Surrogate-model predictions

estimated r2SCAN+rVV10 run on Pt3Sn(111) on LiTaO3(10−10) (lithium niobate structure) (remark: this method failed a lab check: a work of adhesion's change between two substrates) finished: ideal work of separation = 1 J m⁻²
estimated r2SCAN+rVV10 run on P63/mmc Zr(0001) on I-4 ZnGa2Te4(100) (remark: this method failed a lab check: work of separation) finished: ideal work of separation = 1.85 J m⁻²
estimated r2SCAN+rVV10 run on La(111) on LaPO4(010) (monazite structure) (remark: this method failed a lab check: a work of adhesion's change between two substrates) finished: ideal work of separation = 0.96 J m⁻²
estimated r2SCAN+rVV10 run on Bi2Al4O9(010) covered by Ag(111) (remark: this method failed a lab check: work of separation) finished: ideal work of separation = 0.34 J m⁻²